Values estimated by a neural network for materials that may not exist (not calculations).

With ML-r²SCAN, we obtain for CaPdNi4 [F-43m] (remark: without LO-TO splitting) a maximum zone-center phonon frequency (no LO-TO splitting) of 307 cm-1.
Calculations on Fm-3m La(111) on Fd-3m YNi2(110) with ML-r2SCAN+rVV10 (remark: this method failed a lab check) yield a separation work of 2.8 J/m².
Calculations on Si4B12C5 [P1] with ML-DD-r2SCANH yield an estimated band-gap energy of 1.3 eV.
Calculations on Co2FeAl (110) [Fm-3m] grown on MoS2 (0001) [P6_3/mmc], coincidence cell 2 with ML-r2SCAN+rVV10 (remark: this method failed a lab check) yield a separation work of 1.1 J/m².
Calculations on amorphous Sc75Y18P7 oxide with ML-r2SCAN with HSE06's shift (remark: a learned potential made the glass; this method failed a lab check) yield an estimated optical band gap (Tauc) of 5.4 eV.
With an ML model of a learned potential, we obtain for Si0.66Y0.3Mg0.04O1.81 glass a dens. of 3.2 g/cm³.
With ML-r²SCAN, we obtain for a neutral Ge vacancy in ZrGe2N [Cmmm] (Ge-rich) an E_form of 0.4 eV.
Calculations on K (110)/diamond-type C (110) with ML-r2SCAN+rVV10 (remark: this method failed a lab check) yield an ideal work of separation (W_sep) of 1.5 J/m².
Calculations on F-43m BeS(110) on I4/mmm Pt2Si(100) with ML-r2SCAN+rVV10 (remark: this method failed a lab check) yield a separation work of 0.9 J/m².
With ML-r²SCAN, we obtain for Te0.82Ge0.18O2 glass (remark: a learned potential made the glass) an ε_s of 19.
With ML-HSE06, we obtain for ZnGa2As2S [Cmc2_1] an estimated band-gap energy of 1.8 eV.
With ML-r2SCAN+rVV10, we obtain for Li2Cu3 [I4/mmm] a bulk modulus B of 74 GPa.
Calculations on Hf3TaN2As2 [P3m1] with ML-r²SCAN yield an unscreened plasma frequency of 4.1 eV.
With ML-r²SCAN, we obtain for RaBON [R3c] a high-frequency dielectric constant ε_∞ (r2SCAN) of 3.6.
Calculations on the Li–Sn antisite pair in Li3Sn [Pm-3m] (charge: 0) with ML-r²SCAN yield an E_f (close antisite pair) of 1.3 eV.
Calculations on Ga0.42In0.31Zr0.23Hf0.04O1.635 glass with ML-r2SCAN+rVV10 (remark: a learned potential made the glass) yield a dens. of 6.0 g/cm³.
With ML-r2SCAN+rVV10 with HSE06 band edges, we obtain for the HfSiS/monolayer Bi2Se3 junction (remark: this method failed a lab check) an n-SBH of -0.6 eV.
With ML-r²SCAN, we obtain for Cs8Ta6O19 [I4/m] a shear modulus of elasticity of 10 GPa.
Calculations on the AlSb (001)/Tb interface with ML-r²SCAN yield an interfacial energy of -1.9 J/m².
Calculations on BAsO4(1 1 0) [C222_1] with an ML model of the study of adsorption in HSE06 (starting from r2SCAN's structures) yield an energy of adsorption of NH3 from the Heyd–Scuseria–Ernzerhof (HSE06) functional of -1.3 eV.
With ML-r2SCAN+rVV10, we obtain for HgCdO2 (010) [C2/m] grown on TeO2 (101) [P4_12_12] (remark: this method failed a lab check) a separation work of 0.7 J/m².
Calculations on the (100) surface of Sc7FeCoAs11 [Im-3m] with ML-RPBE yield a CO adsorption energy (RPBE) of -1.0 eV.
Calculations on BaSrIrCu [R3m] with ML-r2SCAN+rVV10 yield a formation energy per atom of -0.2 eV atom⁻¹.
Calculations on Cd2As2S7 [C2/c] with ML-GW (G0W0 from r2SCAN) yield an estimated band-gap energy of 3.1 eV.
Calculations on AlTi5Pt6 [Immm] with ML-r²SCAN yield a formation energy per atom of -1.0 eV atom⁻¹.
With ML-r²SCAN, we obtain for Ni3SbAs(11-22) [P-6m2] a γ_surf of 0.9 J/m².
Calculations on Rh4WY [P2/m] with ML-r²SCAN yield an estimated band-gap energy of 0.0 eV.
With ML-r²SCAN, we obtain for ScMgRh2Al2 [P-3m1] a formation energy per atom of -0.8 eV atom⁻¹.
Calculations on In (001) [I4/mmm] grown on PtSe2 (0001) [P-3m1] with ML-r2SCAN+rVV10 (remark: this method failed a lab check) yield a separation work of 0.6 J/m².
Calculations on Ba(C3H2O3N3)2·2H2O [P-1] with ML-HSE06 yield an estimated band-gap energy of 5.9 eV.
Calculations on Rh3Be(0001) [P6_322] with ML-r²SCAN yield a vacuum work function of 5.1 eV.
Calculations on Lu2Si3O7S2(1 0 0) [Cmc2_1] with ML-r²SCAN yield an ionization potential (IP) of 6.8 eV.